Learned estimates of DFT results for known or invented materials (not calculations)

With ML-r²SCAN+U+rVV10, we obtain for C₁₂H₂₀OS₄ [P1̄, #2] a bulk modulus B0 of 11.2 GPa.
Calculations on NiTi₁₁O₂₄ [Cmmm, #65] with ML-r²SCAN+U yield a bulk modulus B0 of 234 GPa.
Calculations on Ca₃AsI₃ [I4₁32, #214] with ML-r²SCAN+rVV10 yield a bulk modulus B0 of 26.5 GPa.
Calculations on Ca₂Tb₃Zn₁₁Ni₅Ge₂ [P3̄, #147] with ML-r2SCAN meta-GGA yield a bulk modulus B0 of 86 GPa.
With ML-r2SCAN meta-GGA, we obtain for Zn₂In₃VS₈ [R3̄m, #166] a bulk modulus B0 of 81 GPa.
Calculations on Cs₂K₃TlF₆ [C2/m, #12] with ML-r2SCAN meta-GGA yield a bulk modulus B0 of 29.8 GPa.
With ML-r2SCAN meta-GGA, we obtain for CsAg5Se3 [P4/nbm] a bulk modulus B0 of 34.7 GPa.
With ML-r²SCAN+rVV10, we obtain for AgMg₂YSe₄ [Cmmm, #65] a bulk modulus B0 of 68 GPa.
Calculations on Bi4Pd3Pt [R3] with ML-r2SCAN meta-GGA yield a bulk modulus B0 of 99 GPa.
Calculations on ScMn₆In [Fm3̄m, #225] with ML-r2SCAN meta-GGA yield a bulk modulus B0 of 70 GPa.
Calculations on Sc₃Ag₂Al [Cmmm, #65] with ML-r2SCAN meta-GGA yield a bulk modulus B0 of 86 GPa.
With ML-r2SCAN meta-GGA, we obtain for SrMg₃SnN₄ [Cm, #8] a bulk modulus B0 of 112 GPa.